Surrogate-model predictions

formula & functional & work of separation [J/m²] \\
\hline
hexagonal LiNbO₂ (0001) with a tetragonal KAlF₄ (001) overlayer & ML-r²SCAN+rVV10 & 1.08 \\
hexagonal Cd (10-11) with a tetragonal TaP (001) overlayer & ML-r²SCAN+rVV10 & 2.84 \\